formula, method, result
Na2PtO2 (001) grown on ZnWO4 (111), ML-r2SCAN+rVV10 with HSE06 band edges, VBM of Na2PtO2 relative to ZnWO4 3.0 eV
"Sr3V2O8 (01-12) grown on Ge (110), lattice match 3", ML-r2SCAN+rVV10 with HSE06 band edges, VBM of Sr3V2O8 relative to Ge -4.4 eV
Na4OI2 (001) grown on KI (100), ML-r2SCAN+rVV10 with HSE06 band edges, VBM of Na4OI2 relative to KI 0.8 eV
ferroelectric orthorhombic HfO2 (110) grown on Ba2NF (10-14), ML-r2SCAN+rVV10 with HSE06 band edges, VBM of HfO2 relative to Ba2NF -2.7 eV